Machine-learning estimates, not calculations

* InGaAs2 (space group P-4m2), Li migration by the interstitial mechanism, ordered zinc-blende, charge +1: estimated r2SCAN migration energy 0.48 eV
* 3C-SiC, Si-site S with an adjacent Si vacancy in charge state -2: ML-predicted r2SCAN migration energy 4.45 eV
* Si (space group Fd-3m), interstitial Pd atoms in charge state +1, diamond-cubic: ML-predicted r2SCAN diffusion barrier 0.24 eV
* zinc-blende ZnSe, +1 state of diffusing Sb interstitials: ML-r2SCAN migration barrier 0.66 eV
* tetragonal ZrO2, Ga in interstitial configuration carrying total charge -1: ML-estimated r2SCAN kinetic barrier to long-range diffusion 1.23 eV
* BAs (space group F-43m), Cr migration by the interstitial mechanism, zinc-blende, charge 0: ML-estimated HSE06 rate-limiting migration barrier 2.29 eV
* HfO2 (space group P21/c), vacancy-mediated Cu diffusion, monoclinic, on Hf's site, paired with a vacancy of Hf, charge -6: ML-predicted HSE06 hopping barrier for long-range diffusion 2.28 eV
* bixbyite Y2O3, interstitial B, q = +3: ML-estimated r2SCAN activation energy for migration 1.89 eV
* Y3Al5O12 (space group Ia-3d), Fe interstitial [0], garnet: ML-r2SCAN diffusion barrier 0.49 eV
* CdTe (space group F-43m), interstitial Ti atom in charge state 0, zinc-blende: surrogate r2SCAN migration energy 0.9 eV
* SnO2 (space group P42/mnm), Y interstitial in charge state +3, rutile: surrogate r2SCAN rate-limiting migration barrier 0.75 eV
* rutile GeO2, C_O bound to a nearest-neighbour O vacancy carrying total charge 0: ML-predicted r2SCAN diffusion barrier 2.87 eV
* Sc2O3, Ta interstitial with charge +3, bixbyite: ML-predicted r2SCAN energy barrier for diffusion (excluding formation) 2.34 eV
* Al2O3 (space group R-3c), +2 state of Fe on the Al site paired with a Al vacancy, corundum: surrogate HSE06 migration barrier 3.01 eV
* BN, interstitial Sr atoms in charge state +2, hexagonal: estimated r2SCAN rate-limiting migration barrier 0.56 eV
* Si2N2O, interstitial Zr atoms carrying total charge 0, orthorhombic: ML-predicted r2SCAN migration barrier 0.98 eV
* SiGe (space group F-43m), migration of interstitial Fe, ordered zinc-blende, charge +2: ML-predicted HSE06 migration barrier 0.76 eV
* bulk 2H-MoS2, interstitial W, q = +2: surrogate r2SCAN kinetic barrier to long-range diffusion 1.32 eV
* LaAlO3, interstitial Si atoms with charge 0, rhombohedral: ML-estimated r2SCAN migration energy 1.27 eV
* tetragonal SrTiO3, mobile interstitial Ta [+2]: ML-predicted r2SCAN rate-limiting migration barrier 2.1 eV
* TiC (space group Fm-3m), He in interstitial configuration, rock-salt: ML-predicted r2SCAN energy barrier for diffusion (excluding formation) 1.02 eV
* WS2, interstitial Cu carrying total charge 0, bulk 2H: surrogate r2SCAN migration barrier 0.79 eV
* CaF2 (space group Fm-3m), S on interstitial sites with charge -2, fluorite-type: estimated r2SCAN activation energy for migration 1.15 eV
* ZrSiO4 (space group I41/amd), Ag migration by the interstitial mechanism, zircon-type, charge 0: surrogate r2SCAN long-range migration barrier 0.07 eV